Estimates from a network trained on simulations for possibly hypothetical materials (not simulated directly).

ML-HSE06, on the structure from r2SCAN predicts that orthorhombic TiSm2O5 has an electronic dielectric constant of 3.9. ML-r2SCAN meta-GGA gives monoclinic HfMgNd2O6 in P21/c, #14 an electronic dielectric constant of 4.2. ML-r2SCAN and r2SCAN+rVV10 predicts that BiSbTe3 in R3m has an electronic dielectric constant of 29. ML-r2SCAN meta-GGA predicts that KAuSe2N in P21 has a high-frequency dielectric constant ε∞ (r2SCAN) of 5.5. ML-HSE06 hybrid DFT gives orthorhombic Sm2LaSi2SbO10 in Pna21, #33 an electronic dielectric constant of 3.6. ML-r2SCAN meta-GGA gives GeNb3Br9 in P-1 a high-frequency dielectric constant ε∞ (r2SCAN) of 5.8. ML-r2SCAN meta-GGA predicts that hexagonal In6Mg3Sr3Si3O20 in P63, #173 has an electronic dielectric constant of 3.7. ML-r2SCAN meta-GGA gives hexagonal BaGeTeO6 in P-6c2, #188 an electronic dielectric constant of 3.3.